All results below come from a machine-learned surrogate that estimates what the named method would give; none is a calculation or measurement. Some random noise has been added.

ML-estimated r2SCAN puts the interfacial segregation energy for the NbC (rock salt)/Si(001) interface with an extra Na atom between lattice sites (remark: an idealized interface) at -0.7 eV.
Within ML-estimated r2SCAN, the segregation energy per atom (most stable interface position minus a position inside the semiconductor) for the Rh/SiGe(001) interface with one Ga atom in place of a host Si atom (remark: an idealized interface) comes to -0.8 eV.
Property: segregation energy per atom (most stable interface position minus a position inside the semiconductor); system: the W interstitial where SrSi (relaxed from COD 1538529) meets SiGe(110) (remark: an idealized interface); ML-estimated r2SCAN value: -1.2 eV.
The ML-estimated r2SCAN value of the segregation energy (final minus initial energy as the dopant leaves the semiconductor interior for the best interface site) for a single Mn interstitial at the interface between Cu and Si(111) (remark: an idealized interface) is -1.4 eV.
What does ML-estimated r2SCAN give for the interfacial dopant segregation energy of an extra S atom between lattice sites at the boundary between Ge(110) and a film of Rh (fcc) (remark: an idealized interface)? about -1.43 eV.
What does ML-estimated r2SCAN give for the bulk-to-interface segregation energy of interstitial B at the interface of Cr₃Si on Si(110) (remark: an idealized interface)? -3.47 eV.
This section concerns Sn occupying one Si site at an interface site in the amorphous Al₂O₃/Si(001) stack (remark: an idealized interface; a learned potential made the glass), whose segregation energy per dopant atom in ML-estimated r2SCAN is about 0.7 eV.
We report the ML-estimated r2SCAN interfacial segregation energy (energy at the preferred interface site, taking the semiconductor interior as zero) for the TaB/SiGe(110) interface with an extra B atom between lattice sites (remark: an idealized interface) as -3.2 eV.
The predicted dopant segregation energy for interstitial Cl at the plane of contact between VGe₂ (CrSi2 type) and Si(001) (remark: an idealized interface), using ML-estimated r2SCAN, is -3.52 eV.
As for the Li_i defect at the Pt/Si(001) interface (remark: an idealized interface), the interface segregation energy with ML-estimated r2SCAN comes out at -1.6 eV.
Our ML-estimated r2SCAN estimate of the segregation energy for Ca₅Si₃ on Ge(111) with Si occupying one Ge site at the interface (remark: an idealized interface) is 0.0 eV.
The interface segregation energy (referenced to the dopant inside the semiconductor, negative if the best interface site attracts it) obtained with ML-estimated r2SCAN for B at an interstitial site at the Si(111) face beneath a layer of WP₂ (remark: an idealized interface) is -4.1 eV.
Based on ML-estimated r2SCAN, the segregation energy for the Mg-on-Si substitution in the interfacial region of YZn/Si(001) (remark: an idealized interface) is estimated at -2.5 eV.
For a system consisting of the Mo/Ge(110) heterointerface hosting a single Sc interstitial (remark: an idealized interface), the ML-estimated r2SCAN minimum segregation energy (interface minus semiconductor interior, at the most favourable site) is about -2.3 eV.
For reference, the ML-estimated r2SCAN best-site segregation energy (interface minus semiconductor interior) for substitutional P on the Si site located at the SiGe(110)/CoSi (FeSi type) boundary (remark: an idealized interface) is about -1.1 eV.
When an extra N atom between lattice sites located at the Si(111)/LaB₆ boundary (remark: an idealized interface) is treated with ML-estimated r2SCAN, the interfacial dopant segregation energy is about -1.79 eV.
